Approximate values from a learned model for materials that may not exist

Crystal; Symmetry; Case; Theory; Remark; Result
PbSnTiS₄(210); Pnma; -; ML-r2SCAN; -; ionization energy 5.23 eV
a-Al₀.₉Lu₀.₁O₁.₅/Ga₂AsSb interface; -; -; ML-r²SCAN with hybrid band edges; "a learned potential made the glass; this method failed a lab check"; electron barrier 2.62 eV
PrSmAl₂O₆; R32; -; ML-r2SCAN; 4f levels left out; estimated band gap 4.87 eV
crystalline W₃TiC₄/a-ZrO₂ stack; -; -; ML-r2SCAN; a learned potential made the glass; unrelaxed work of separation 1.69 J/m²
Zr2Ru3Si5; Ibam; (101) surface; ML-RPBE; -; adsorption energy of C by RPBE 2.21 eV
high-temperature monoclinic BiPO₄; -; tin atom occupying a bismuth lattice site (Sn_Bi), in the growth regime where the defect forms most readily; ML-r²SCAN with HSE06 band edges; further charges may be stable; formation energy with Fermi level in mid gap 1.17 eV
AgPbBr₂; C2/m; -; ML-HSEsol; -; estimated band gap 1.81 eV
Rb₃Na₂HgF₉(011̄2); P3̄m1; -; ML-r2SCAN; -; work function 6.43 eV
K₇Gd₈AgSe₁₄O₂; P6₃/m; -; ML-HSE06; -; electronic permittivity 5.16
Tl₂PdS₃; P1̄; -; ML-r²SCAN and r²SCAN+rVV10; -; static permittivity 25.5
Sr₈Ta₆Ti₈Cd₉C₁₂N₁₅; P3m1; -; ML-PBEsol; -; energy of formation -0.86 eV/atom
amorphous SiO₂–HfO₂ dielectric stack whose strontium oxide interlayer contains 10.9×10¹⁴ cations per square centimetre; -; -; ML-r2SCAN; "a learned potential made the glass; this method failed a lab check; the HfO2 is largely crystalline"; threshold shift -1.148 V